Surrogate-model predictions

With ML-estimated HSE06, we obtain for Zr occupying one La site with the K_i defect as its nearest neighbour in hexagonal La2O3 a defect-pair binding energy for Zr_La(+1) + K_i(+1) → Zr_La–K_i(+2) of 0.3 eV.
With estimated HSE06, we obtain for La_i(+3) in BAs (F-43m) (zinc-blende) a migration barrier of 2.38 eV.
With estimated HSE06, we obtain for the Ca_Ga-Fe_i pair in monoclinic Ga2O3 (remark: shallow levels aren't counted) a transition level above valence band (+2/+1) of 0.24 eV.
Calculations on Ca on Zr's site next to Ga on O's site in monoclinic ZrO2 with ML-estimated HSE06 (remark: shallow levels aren't counted) yield a +1/-1 level below the conduction band minimum of 2.02 eV.